Estimates for ideal, clean interfaces

ML-predicted r2SCAN+rVV10 predicts that platinum(110)/Ti3Se4(10-10) has an ideal work of separation (W_sep) of 2.84 J m-2.

ML-predicted r2SCAN+rVV10 gives the strontium(001)/yttrium disilicate (111) (thortveitite type) interface (remark: this method failed a lab check: a work of adhesion's change between two substrates) a separation work of 0.88 J m-2.

ML-predicted r2SCAN+rVV10 predicts that K2HgO2(110)/zinc monoarsenide (001) has an ideal work of separation (W_sep) of 0.66 J m-2.

ML-predicted r2SCAN+rVV10 predicts that ZrW2(100)/chrome carbide (001) has an ideal work of separation (W_sep) of 5.4 J m-2.

ML-predicted r2SCAN+rVV10 gives PtAl(110)/Ag2BaSnS4(001) (remark: this method failed a lab check: work of separation) an ideal work of separation (W_sep) of 1.2 J m-2.

ML-predicted r2SCAN+rVV10 gives LaPd3(100)/tungsten ditelluride (001) an ideal work of separation (W_sep) of 1.36 J m-2.

ML-predicted r2SCAN+rVV10 predicts that ditantalum nitride (10-10)/neodymium aluminate (10-14) (remark: this method failed a lab check: work of separation) has an ideal work of separation (W_sep) of 2.32 J m-2.

ML-predicted r2SCAN+rVV10 predicts that potassium magnesium fluoride (110)/zinc tin arsenide (110) has an ideal work of separation (W_sep) of 0.72 J m-2.